formula	symmetry	system	method	remark	result
Ni4MgCu3As16O48	C2	-	ML-HSE06	-	predicted band gap 3.1 eV
dicalcium stannate (Ca2SnO4)	P-62m	-	ML-r²SCAN	-	shear modulus 62 GPa
CsAsTeO6	P312	-	ML-DD-RSH-CAM with spin-orbit coupling	-	predicted band gap 7.3 eV
SiYSrON glass (24.6 at.% Si, 7 at.% Y, 5.1 at.% Sr, 60.1 at.% O and 3.2 at.% N)	-	-	an ML model of a learned potential	-	density 3.2 g/cm³
In2Ti2O7	C2/m	(110) surface, from the bulk band edges	ML-r²SCAN	-	ionization potential 7.8 eV
cubic Sc2O3(100) contacted by tetragonal CrO2(100)	-	-	ML-r²SCAN+rVV10 with HSE06 band edges	this method failed a lab check	electron barrier 3.6 eV
Ta3Ge	P42/n	Ta migration by the vacancy mechanism, path: the easiest	ML-r²SCAN on a learned potential's paths	-	migration barrier 2.2 eV
Ta4Be2Ga3Co3Pt5	P3m1	-	ML-r²SCAN	-	shear modulus 80 GPa